Rough figures, taken from calculations and perturbed at random.

In the case of a Ge substitutional neighboring a N substitutional in cubic diamond (carbon), the binding energy E$_{b}$ (energy cost of separating the pair) for Ge$_\text{C}$[0] + N$_\text{C}$[0] ⇌ (Ge$_\text{C}$–N$_\text{C}$)[0] from approximate r2SCAN meta-GGA is 1.1 eV.
Result for Fe migration by the interstitial mechanism in HfO2 (P21/c, monoclinic, charge +3, unpaired electrons: 3) (remark: If the spin changes on the way, to 5 unpaired electrons, the barrier in r2SCAN could be as low as 3.09 eV; If the spin changes on the way, to 5 unpaired electrons, the barrier in HSE06 could be as low as 2.86 eV), approximate HSE06 hybrid DFT level, E$_{mig}$ for 3D diffusion: 3.67 eV.
When As substituting for Ge neighboring a vacancy on the O sublattice in rutile germanium oxide (No. 136) is treated with approximate HSE06 hybrid DFT, the binding energy E$_{b}$ (energy cost of separating the pair) for neutral defects is about 1.5 eV.
The W$_{ad}$ (unrelaxed) for single-layer PdSe$_{2}$ supported on ZrC(100) (remark: the sheet didn't stay whole), according to approximate r²SCAN+rVV10, is about 0.72 J/m².
The approximate HSE06 hybrid DFT (−/0) acceptor level below the conduction band for F substituting for O neighboring N substituting for O in hafnium zirconate (No. 7, ordered mixed crystal) is 0.0 eV.
The value we adopt for the approximate HSE06 hybrid DFT energy barrier for migration within the (0 0 1) plane of Ca hopping between interstitial positions in hexagonal lanthanum(III) oxide (q=+2) is about 1.7 eV.
Going by approximate HSE06 hybrid DFT, the binding energy E$_{b}$ (energy cost of separating the pair) for W$_\text{In}$[3+] + O$_\text{i}$[0] ⇌ (W$_\text{In}$–O$_\text{i}$)[3+] for W substituting for In neighboring interstitial O in bixbyite indium sesquioxide should be about 0.4 eV.
Here the binding energy E$_{b}$ (energy cost of separating the pair) for neutral defects for Si substituting for Ga neighboring Si substituting for In in CuAu-I ordered InGaAs$_{2}$ (No. 115, ordered mixed crystal) (remark: Si_Ga–Si_In(+2) can rearrange into a lower defect) is given by approximate HSE06 hybrid DFT as about -0.45 eV.
System: In0.1875Al0.8125As/Si0.09375Ge0.90625 on Ge(110); functional: approximate HSE06 + SOC; valence band offset of In$_{0.1875}$Al$_{0.8125}$As with respect to Si$_{0.09375}$Ge$_{0.90625}$: -1.1 eV.
